compound & symmetry & method & result \\
\hline
Nb7VCr8Ge8C8 & P-3m1 & ML-r²SCAN & plasma energy 2.42 eV \\
orthorhombic VFeCoPt & #47 & ML-r²SCAN & plasma energy 4.41 eV \\
ZnPdCuTi & F-43m & ML-r²SCAN & plasma energy 4.20 eV \\
orthorhombic Ni$_{2}$GaSb & #31 & ML-r2SCAN+rVV10 & plasma energy 5.19 eV \\
tetragonal BaY$_{10}$Ga$_{8}$Te$_{2}$Pd$_{8}$ & #107 & ML-r²SCAN & plasma energy 2.47 eV \\
tetragonal ZnRu$_{4}$Ga$_{3}$ & #139 & ML-r²SCAN & plasma energy 6.41 eV \\
tetragonal YPt$_{6}$Sb & #123 & ML-r²SCAN & plasma energy 2.57 eV \\
rhombohedral Sc$_{4}$Pd$_{3}$Ni & #166 & ML-r²SCAN & plasma energy 5.78 eV \\
orthorhombic Mg$_{2}$Pt$_{2}$Zn & #71 & ML-r²SCAN & plasma energy 6.55 eV \\
SrCa7Pt2Au2 & P-62m & ML-r²SCAN & plasma energy 2.58 eV \\
tetragonal LaNiAl$_{3}$ & #119 & ML-r²SCAN & plasma energy 4.32 eV \\
La3Al2B2As3 & I4/mmm & ML-r²SCAN & plasma energy 3.27 eV \\
Sc4Pd2Zn & R-3m & ML-r²SCAN & plasma energy 3.16 eV \\
monoclinic Mg$_{11}$In$_{5}$Ga$_{2}$Bi$_{2}$ & #12 & ML-r²SCAN & plasma energy 4.72 eV \\
tetragonal Ho$_{3}$Sc$_{13}$SnSbSe$_{5}$ & #119 & ML-r²SCAN & plasma energy 1.65 eV \\
cubic Fe$_{4}$RhPt & #216 & ML-r²SCAN & plasma energy 4.69 eV \\
Ba8ZnFe2In & F222 & ML-r²SCAN & plasma energy 1.31 eV \\
cubic Sc$_{6}$FeZn$_{5}$ & #224 & ML-r²SCAN & plasma energy 3.55 eV \\
orthorhombic Rh$_{5}$Ga$_{2}$P & #55 & ML-r2SCAN, from the Fermi surface & direction-averaged plasma frequency 2.64 eV \\
ScZr2Au6 & C2/m & ML-r²SCAN & plasma energy 3.25 eV \\
orthorhombic Mg$_{3}$Ga$_{8}$ & #71 & ML-r²SCAN & plasma energy 6.29 eV \\
orthorhombic Cu$_{2}$TeSe$_{3}$ & #44 & ML-r²SCAN & plasma energy 2.79 eV \\
HfMnFe14Rh2 & P4mm & ML-r²SCAN & plasma energy 3.77 eV \\
monoclinic ReSi$_{12}$Rh$_{6}$WAu$_{3}$ & #10 & ML-r²SCAN & plasma energy 3.28 eV \\